Estimated by a model fitted to DFT

[ML-predicted r²SCAN+rVV10] CuS₂(100) [Pa3̄] covered by Nb₃Te(100) [Pm3̄n]: work of separation per unit area = 3.69 J/m^2
[ML-predicted r²SCAN+rVV10] Co₂FeSi(110) [Fm3̄m] covered by ScPt₃(110) [Pm3̄m]: work of separation per unit area = 4.57 J/m^2
[ML-predicted r²SCAN+rVV10] TaB(001) [Cmcm] covered by TmAu(111) [Pm3̄m]: work of separation per unit area = 3.17 J/m^2
[ML-predicted r²SCAN+rVV10] Ag₂F(101̄0) [P3̄m1] covered by Cr₃C₂(100) [Pnma]: work of separation per unit area = 2.77 J/m^2
[ML-predicted r²SCAN+rVV10] Fm-3m Co2FeSi(110) on Pm-3m KZnF3(100) (remark: this method failed a lab check: work of separation): work of separation per unit area = 1.19 J/m^2
[ML-predicted r²SCAN+rVV10] ZnF₂(101) [P4₂/mnm] covered by YbPd(110) [Pm3̄m] (remark: this method failed a lab check: work of separation): work of separation per unit area = 1.46 J/m^2
[ML-predicted r²SCAN+rVV10] ScSe(100) [Fm3̄m] covered by Ni₃S₂(101̄1) [R32]: work of separation per unit area = 1.6 J/m^2
[ML-predicted r²SCAN+rVV10] RbLuO₂(101̄4) [R3̄m] covered by TaS₂(0001) [P6₃/mmc] (remark: this method failed a lab check: work of separation): work of separation per unit area = 0.68 J/m^2
[ML-predicted r²SCAN+rVV10] P63/mmc Nb2AlC(0001) on P63/mcm Sc5Si3(0001): work of separation per unit area = 4.18 J/m^2
[ML-predicted r²SCAN+rVV10] I4/mcm Mo2B(001) on Pa-3 PtP2(100) (remark: this method failed a lab check: work of separation): work of separation per unit area = 4.31 J/m^2
[ML-predicted r²SCAN+rVV10] TiC(110) (rock salt type) with an Ag(001) overlayer (remark: this method has passed no lab check, and failed one on pairs that react): interface separation energy = 2.35 J/m^2
[ML-predicted r²SCAN+rVV10] UO₃(110) [Pm3̄m] covered by YB₂(101̄1) [P6/mmm] (remark: this method failed a lab check: work of separation): work of separation per unit area = 2.21 J/m^2
[ML-predicted r²SCAN+rVV10] ZnSe(100) [F4̄3m] covered by YSi₂(001) [I4₁/amd] (remark: this method failed a lab check: work of separation): work of separation per unit area = 1.09 J/m^2
[ML-predicted r²SCAN+rVV10] Rb₂S(111) [Fm3̄m] covered by Ti₅Si₄(001) [P4₁2₁2] (remark: this method failed a lab check: work of separation): work of separation per unit area = 0.92 J/m^2
[ML-predicted r²SCAN+rVV10] SrO(001) (rock salt type) with an Os(0001) overlayer (remark: this method failed a lab check: a work of adhesion's change between two substrates): interface separation energy = 1.02 J/m^2
[ML-predicted r²SCAN+rVV10] Pm-3m TmTl(110) on Pm-3m YAg(110): work of separation per unit area = 2.2 J/m^2
[ML-predicted r²SCAN+rVV10] P63/m Nb3Se4(10-10) on P-4m2 AlGaAs2(100) [zincblende (110)] (remark: this method failed a lab check: work of separation): work of separation per unit area = 0.97 J/m^2
[ML-predicted r²SCAN+rVV10] Fm-3m HfN(100) on Cmcm YGe(111): work of separation per unit area = 1.5 J/m^2
[ML-predicted r²SCAN+rVV10] P-3m1 ZrTe2(0001) on I4/mmm NbGa3(101): work of separation per unit area = 0.97 J/m^2
[ML-predicted r²SCAN+rVV10] Cu₂GeTe₃(121) [Imm2] covered by V(100) [Im3̄m]: work of separation per unit area = 3.01 J/m^2
[ML-predicted r²SCAN+rVV10] CuAl₂(211) [I4/mcm] covered by Cr₃C₂(001) [Pnma]: work of separation per unit area = 3.79 J/m^2
[ML-predicted r²SCAN+rVV10] NaMgF₃(101) [Pnma] covered by RbF(100) [Fm3̄m]: work of separation per unit area = 1.12 J/m^2
[ML-predicted r²SCAN+rVV10] P-3m1 Ag2BaS2(0001) on P3121 Se(10-10): work of separation per unit area = 0.49 J/m^2
[ML-predicted r²SCAN+rVV10] Sc₂O₂S(0001) [P6₃/mmc] covered by HoMg(110) [Pm3̄m] (remark: this method failed a lab check: work of separation): work of separation per unit area = 1.4 J/m^2